Learned estimates of DFT results for real and hypothetical materials (not calculations):

crystal & symmetry & system & theory & remark & result \\
\hline
HgLiAsO$_{4}$ & Pnma, orthorhombic & - & ML-r²SCANh & without LO-TO splitting & highest Γ-point phonon frequency 871 cm-1 \\
V2Te2O9 & P21/c & Mo on V's site, in the growth that favours it most & ML-r²SCAN with HSE06 band edges & further charges may be stable & formation energy (E$_{F}$ = E$_{g}$/2) -0.72 eV \\